Estimated by a model fitted to DFT

With estimated r2SCAN+rVV10, we obtain for P-62m CaAgAs(10-10) on R-3m Sb2Te2Se(0001) a W<sub>sep</sub> of 0.72 J/m2.